Estimated by a model fitted to DFT

| formula | space group | system | theory | result |
|---|---|---|---|---|
| monoclinic HfO<sub>2</sub> | #14 | Mn–O complex (Mn<sub>Hf</sub>–O<sub>i</sub>) | estimated DFT-HSE06 | binding energy of the complex (Fermi level at the host's own trapped hole's level, positive = bound) -0.5 eV |
| α-quartz SiO2 | P3221 | Be on Si's site next to P on Si's site | surrogate DFT-HSE06 | binding energy of the complex (Fermi energy at mid-gap, positive = bound) 2.49 eV |